Values estimated by a neural network for known or invented materials (not first-principles results).

With ML-r²SCAN with HSE06 band edges, we obtain for fluorine on the selenium site (F(Se)) in Pt₂TlSe₃ [P3̄m1] (at the allowed chemical potentials that minimize its formation energy) (remark: further charges may be stable) a defect formation energy E^f for a mid-gap Fermi level of 1.55 eV.
Calculations on CoFe₂MgCa₄Si₈O₂₄ [C2] with ML-r²SCAN+U and HSE06 yield an εs of 8.7.
Calculations on WPt₂ (112̄1) [P3̄1m] with ML-DFT (r2SCAN) yield a WF of 5.27 eV.
With ML-hybrid DFT (HSE06), we obtain for fluorine on the oxygen site (F(O)) in Li₂CaO₂ [I4₁/amd] (remark: further charges may be stable) a donor level (+/0) above Ev of 5.50 eV.
With ML-hybrid DFT (HSE06), we obtain for InZn₂PN₄ [Pc] a predicted Eg of 3.01 eV.
Calculations on the (100) facet of lithium antimonate (LiSbO₃) [P2₁/c] with ML-DFT (r2SCAN) yield an IP of 7.13 eV.
Calculations on A-type samarium oxide (011̄1) (from the bulk band edges) with ML-DFT (r2SCAN) (remark: 4f levels left out) yield an IP of 5.71 eV.
With ML-r²SCAN+rVV10, we obtain for Sc4Cd3(CO3)4(OH)2 [P2/m] a mh* of 4.4 m_0.
With ML-r²SCAN+rVV10, we obtain for melt-quenched amorphous Si₀.₇₃Li₀.₁₂La₀.₁Ca₀.₀₅O₁.₇₂ (remark: a learned potential made the glass) an energy of formation from the elements of -3.04 eV atom⁻¹.
Calculations on InAuSb [P4/nmm] with ML-hybrid DFT (HSE06) yield a predicted Eg of 0.00 eV.
Calculations on a PbTiO₃/SrSn₀.₇₅Zr₀.₂₅O₃ heterostructure on a (001) PbSnO₃ substrate with an ML model of a dielectric-dependent hybrid with spin–orbit coupling (remark: this method failed a lab check) yield a conduction band offset Ec(second layer) − Ec(first layer) of 1.35 eV.
Calculations on RbFr(PO4)2 [C2/m] with ML-r²SCAN+U and HSE06 yield an εs of 5.55.
With ML-DFT (r2SCAN), we obtain for Au₇Sn₄Cu₉LaSr₂ [P4mm] a predicted Eg of 0.00 eV.
With ML-HSE06 on a learned potential's paths, we obtain for vacancy-mediated germanium self-diffusion in germanium monosulfide (GeS) [Pnma] (ion charge: 2, path: the easiest) a diffusion barrier of 0.88 eV.
With ML-HSE06 with spin–orbit coupling, we obtain for a Ga₀.₀₆₂₅In₀.₉₃₇₅As/GaP₀.₄₃₇₅As₀.₅₆₂₅ heterostructure on a (001) GaAs substrate (remark: this method failed a lab check) a conduction band offset Ec(second layer) − Ec(first layer) of 0.84 eV.
With an ML model of a learned potential, we obtain for melt-quenched amorphous Ga₀.₂₄Ge₀.₀₈Sb₀.₀₆Se₀.₆₂ a density of 4.61 g cm⁻³.